Estimates from a network trained on simulations for materials that may not exist

Q: What does ML-r2SCAN+rVV10 give for BaSeS3 [Pnma]?
A: The average electron effective mass is 0.76 mₑ.

Q: What does ML-r2SCAN+rVV10 give for CsInO2 [P-1]?
A: The average electron effective mass is 0.38 mₑ.

Q: What does ML-r2SCAN+U+rVV10 give for trigonal TlCaVCl6 [P312]?
A: The average electron effective mass is 6.4 mₑ.

Q: What does ML-r²SCAN give for trigonal K2Zr2Sn2O7 [P-3m1]?
A: The average electron effective mass is 0.65 mₑ.